Read every value below as a machine-learned estimate of what the stated method would give, not as a calculation or measurement. Some random noise has been added.

For the complex formed by the tungsten interstitial and a tellurium vacancy in cubic CdTe, we find the ML-predicted HSE binding energy Eb (neutral defects, isolated defects minus complex) to be about 2.1 eV.
In the ML-predicted r²SCAN description of an overlayer of Ni(111) on zircon-structured ZrSiO4(101) with Cl at a dose of 3.4e14 cm^-2 at the buried interface (remark: not checked against measurements), the relaxed interfacial work of separation is about 0.0 J m-2.
This section concerns La on Al's site next to interstitial Cu in α-Al2O3 (R-3c), whose association energy (energy cost of separating the pair) for neutral defects in ML-predicted HSE is 0.9 eV.
The ML-predicted r²SCAN functional places the segregation energy (minimum dopant energy over interface sites minus its energy within the semiconductor) for a single vanadium interstitial at an interface site in the NiGa/Si(100) stack (remark: an idealized interface) at -1.6 eV.
As for aluminium diboride-structured ScB2(10-11) covered first with 5.7 atoms/nm² of H and then with Au(001) (remark: this method has passed no lab check, and failed one on pairs that react), the work of adhesion (energy per area to part the interface into relaxed surfaces, leaving the impurity where the energy is lower) with ML-predicted r2SCAN+rVV10 comes out at 1.6 J m-2.
With the ML-predicted HSE functional, the neutral-interstitial binding energy for the Mo interstitial added to the vacancy-centred S3V cluster in diamond cubic Si (Fd-3m) works out to 1.9 eV.
Within the ML-predicted r2SCAN+rVV10 approximation, the impurity-modified work of separation for the Cu(111)/TaN-terminated TaN(11-21) (ε-TaN type) interface after the addition of 4.3 P atoms per square nanometre (remark: this method has passed no lab check, and failed one on pairs that react) takes the value 2.56 J m-2.
Note on Mg on Ti's site next to interstitial N in rutile TiO2 (P42/mnm): binding energy of the complex for neutral defects (positive = bound) with ML-predicted HSE is 1.73 eV.
The short answer is that the ML-predicted r²SCAN interface segregation energy (referenced to the dopant inside the semiconductor, negative if the best interface site attracts it) for a single Sb atom replacing Ge at the Ge(110) face beneath a layer of Ti5Si3 (Mn5Si3 type) (remark: an idealized interface) is about -1.3 eV.
The ML-predicted r²SCAN prediction for the segregation energy (energy change on moving the dopant from inside the semiconductor to its most stable interface site) of one Ag atom in an interstitial position located at the Si(110)/ZrB12 boundary (remark: an idealized interface) is -1.3 eV.
For Cr(110) on rock salt-structured NaF(001) with an amount of C equivalent to 0.20 ML trapped beneath the film (remark: this method failed a lab check: a work of adhesion's change between two substrates), we find the ML-predicted r2SCAN+rVV10 relaxed adhesion energy (work per area to split the interface, minimized over which surface keeps the impurity) to be 0.24 J m-2.
Entry for substitutional Ge on the Si site in the interfacial region of Pt2Si (ThH2 type)/Si(111) (remark: an idealized interface): ML-predicted r²SCAN solute segregation energy (energy with the dopant at its preferred interface site less that with it in the semiconductor) = 0.6 eV.
The ML-predicted r²SCAN functional places the solute segregation energy (energy with the dopant at its preferred interface site less that with it in the semiconductor) for a single Cr interstitial sitting between the Au film and the Ge(111) surface (remark: an idealized interface) at about -1.45 eV.
Based on ML-predicted HSE, the E_bind (energy released on pairing) for neutral pair from neutral constituents for the Ag_i–La_W complex in 2H-WSe2 is estimated at 2.1 eV.
Turning to B on Ge's site next to Sb on Ge's site in zinc-blende SiGe (F-43m, an ordered alloy), the ML-predicted HSE binding energy (positive if they attract) (between neutral defects) amounts to about 1.26 eV.
Within the ML-predicted HSE approximation, the attachment energy (one extra neutral interstitial joining a neutral cluster, positive if bound) for an interstitial Na atom bound to the vacancy-centred Zn3V cluster in silicon takes the value 3.1 eV.
The table lists the ML-predicted HSE Eb (positive if bound) for neutral defects for Ru on Si's site next to interstitial Nb in zinc-blende SiGe (F-43m, an ordered alloy) as about 1.6 eV.
Method: ML-predicted HSE; property: pairing energy (neutral pair from neutral constituents, > 0 is attractive); structure: the (Cl_S + Re_W) complex in tungstenite (tungsten(IV) sulfide) (P6₃/mmc); value: 1.2 eV.
